# A fitted model's guesses for known or invented materials

Calculations on LaYAuZn (P-3m1) with ML-DFT (r2SCAN) yield an interband ε2 (1.25 eV) of 30.0.
With ML-DFT (r2SCAN), we obtain for Pt<sub>2</sub>PdSc<sub>12</sub>Y<sub>6</sub>Ca<sub>3</sub> (P4/mmm, No. 123) an interband ε2 (1.25 eV) of 25.5.